Surrogate-model predictions

{"formula": "Zr2Ni(110)/RuO2(110) interface", "xc": "surrogate r2SCAN+rVV10", "work of interfacial separation [J/m^2]": 6.19}
{"formula": "LaTe(100)/Sc2C(01-11) interface", "xc": "surrogate r2SCAN+rVV10", "work of interfacial separation [J/m^2]": 1.09}